A fitted model's guesses for real and hypothetical materials (not simulated directly):

ML-r²SCAN+rVV10 run on amorphous Co63H25Si8O4 at 2.197 g/cm³ (remark: a learned potential made the glass) finished: formation energy E_f = 0.09 eV/atom
ML-r²SCAN+rVV10 run on rhombohedral Te8 Ti1 V3 (R-3m, No. 166) finished: estimated electronic band gap = 0.00 eV
ML-DFT (r2SCAN) run on triclinic Bi1 Ir4 Ni2 Sn5 (P-1, No. 2) finished: bulk resistivity at room temperature = 38.6 micro-ohm cm
ML-hybrid DFT (HSE06) run on cubic zirconium tungstate (P2_13, No. 198), Ni replacing O (remark: further charges may be stable) finished: (0/−1) defect level above the top of the valence band = 4.24 eV
ML-DFT (r2SCAN) run on tetragonal Ga4 Ge1 Sr2 Zn3 (P-4m2, No. 115) finished: formation energy per atom = -0.40 eV/atom
ML-r²SCAN with hybrid band edges run on film of a-Lu0.8Al0.2O1.5 on 3C-SiC (remark: a learned potential made the glass; this method failed a lab check) finished: conduction band offset (Lu0.8Al0.2O1.5 relative to 3C-SiC) = 2.86 eV
ML-r²SCAN+rVV10 run on amorphous BiAlTiMgOx (Bi:Al:Ti:Mg = 47:30:20:3) (remark: a learned potential made the glass) finished: formation energy E_f = -2.36 eV/atom
ML-r²SCAN+rVV10 with HSE06 band edges run on CaMg2Bi2(0001) (P-3m1) on BiSe2(10-1) (C2/m) finished: valence band discontinuity ΔE_v (positive if higher in CaMg2Bi2) = 1.22 eV
ML-DFT (r2SCAN) run on MgTi2Cu7Ir10 (C2/m) finished: Drude plasma frequency = 4.18 eV
ML-DFT (r2SCAN) run on amorphous SiO2/HfO2 with an oxide layer of 50% In and 50% P (remark: a learned potential made the glass; this method failed a lab check; the HfO2 is largely crystalline) finished: ΔVt = -0.257 V
ML-r²SCAN+rVV10 run on orthorhombic Al2 S1 Zr4 (Amm2, No. 38) finished: estimated electronic band gap = 0.00 eV
ML-DFT (r2SCAN) run on amorphous Y-Si-O-N (cation ratio Y:Si = 65:35, N/(N+O) = 0.32) (remark: a learned potential made the glass) finished: energy of formation = -2.84 eV/atom
ML-HSE06+SOC run on In0.125Ga0.875As0.625P0.375/GaAs0.3125P0.5Sb0.1875 on GaP(001) (remark: this method failed a lab check) finished: conduction band discontinuity ΔE_c (positive if higher in GaAs0.3125P0.5Sb0.1875) = -0.05 eV
ML-DFT (r2SCAN) run on TaSn2/Cd2SeTe(001) contact finished: interface energy per unit area = 0.70 J/m2
ML-r²SCAN+U run on Ca2NiTeO6 (P21/c), neutral O vacancy, O-rich finished: formation energy E_f = 3.69 eV
ML-DFT (r2SCAN) run on orthorhombic Bi1 Cu2 In1 O2 Se2 (P2_12_12_1, No. 19) finished: ε_inf = 10.4
ML-r²SCAN+rVV10 run on RbYS2(10-14) (R-3m) on top of BeS(110) (F-43m) (remark: this method failed a lab check) finished: interfacial work of separation = 0.40 J/m2
ML-DFT (r2SCAN) run on monoclinic Ca1 Co4 Mo1 N12 W1 Y1 (Pm, No. 6) finished: bulk resistivity at room temperature = 116 micro-ohm cm
ML-HSE06 on a learned potential's paths run on tetragonal Mo2 Nb1 O6 (P4_2nm, No. 102), V_Mo migration, ion charge: 2, path: the easiest finished: migration barrier = 2.05 eV
ML-r²SCAN+rVV10 run on Ni(111) coating on rock salt-type ZrC(110) (remark: this method failed a lab check) finished: interfacial work of separation = 4.32 J/m2
ML-r²SCAN+rVV10 run on double-layer HfNBr (remark: this method failed a lab check) finished: work of adhesion = 0.254 J/m2
ML-r²SCAN+rVV10 with HSE06 band edges run on Fm-3m Co2MnSi(110) on Pnma Ca3AsN(100) (remark: this method failed a lab check) finished: Schottky barrier height for electrons = 1.39 eV
ML-r²SCAN+rVV10 run on trigonal Ag1 Ru1 Sc2 Sn2 (P3m1, No. 156), (10-12) face finished: surface formation energy = 1.37 J/m2
ML-r²SCAN+rVV10 with HSE06 band edges run on monoclinic Ba2 Ga1 Ge1 N1 (P2_1/m, No. 11), Mg replacing Ga, optimal growth conditions for forming the defect (remark: further charges may be stable) finished: ΔH_f (E_F = E_VBM + E_g/2) = 0.95 eV